Surrogate-model predictions

{"formula": "cubic ZnSe(111)A/orthorhombic AgCuS(001)", "xc": "ML-estimated r2SCAN+rVV10", "W_sep [J/m^2]": 1.48}
{"formula": "CoAl(110)/Si-terminated CoSi(111) interface", "xc": "ML-estimated r2SCAN+rVV10", "remark": "this method has passed no lab check, and failed one on pairs that react", "W_sep [J/m^2]": 3.74}
{"formula": "tetragonal NbIr(110)/orthorhombic BaPd(010)", "xc": "ML-estimated r2SCAN+rVV10", "W_sep [J/m^2]": 1.97}
{"formula": "Fm-3m Na2Se(110) on Pm-3m Ca3BiN(110)", "xc": "ML-estimated r2SCAN+rVV10", "W_sep [J/m^2]": 0.7}
{"formula": "cubic YbIn(110)/monoclinic ZnSiO₃(100)", "xc": "ML-estimated r2SCAN+rVV10", "remark": "this method failed a lab check: work of separation", "W_sep [J/m^2]": 2.79}
{"formula": "cubic Ba₃SnO(110)/cubic KMgF₃(100)", "xc": "ML-estimated r2SCAN+rVV10", "remark": "this method failed a lab check: work of separation", "W_sep [J/m^2]": 0.44}
{"formula": "R-3m Bi(0001) on Pm-3m YbIn(111)", "xc": "ML-estimated r2SCAN+rVV10", "W_sep [J/m^2]": 1.06}
{"formula": "tetragonal Ir₃Si(110)/cubic YPd₃(110)", "xc": "ML-estimated r2SCAN+rVV10", "W_sep [J/m^2]": 4.03}
{"formula": "I41md NbAs(001) on P-4m2 AlInAs2(112) [zincblende (110)]", "xc": "ML-estimated r2SCAN+rVV10", "remark": "this method failed a lab check: work of separation", "W_sep [J/m^2]": 2.48}
{"formula": "cubic BaNbO₃(100)/tetragonal Ba₃In₂O₆(001)", "xc": "ML-estimated r2SCAN+rVV10", "remark": "this method failed a lab check: work of separation", "W_sep [J/m^2]": 3.12}
{"formula": "Fm-3m HoS(100) on Fd-3m YRh2(100)", "xc": "ML-estimated r2SCAN+rVV10", "W_sep [J/m^2]": 2.24}
{"formula": "cubic TbMg(110)/tetragonal NiSi₃P₄(101)", "xc": "ML-estimated r2SCAN+rVV10", "remark": "this method failed a lab check: work of separation", "W_sep [J/m^2]": 2.6}
{"formula": "cubic CuI(100)/cubic CdSe(100)", "xc": "ML-estimated r2SCAN+rVV10", "W_sep [J/m^2]": 0.72}
{"formula": "P63/mmc Ti(0001) on Pm-3m LaZn(100)", "xc": "ML-estimated r2SCAN+rVV10", "W_sep [J/m^2]": 3.17}
{"formula": "P2/c Lu2WO6(001) on R-3m BaTiF6(10-10)", "xc": "ML-estimated r2SCAN+rVV10", "W_sep [J/m^2]": 0.83}
{"formula": "V(110)/NbB(111) interface", "xc": "ML-estimated r2SCAN+rVV10", "remark": "this method has passed no lab check, and failed one on pairs that react", "W_sep [J/m^2]": 5.34}